Crystal	Method	Remark	Result
Fd-3m ZrMo2(111) on Cm B4C(010)	ML-r2SCAN+rVV10	this method failed a lab check	work of separation (WoS) 5.26 J/m²
amorphous Si57Mg43 oxynitride with 39% N	an ML model of a learned potential	-	mass density (ρ) 2.79 g/cm3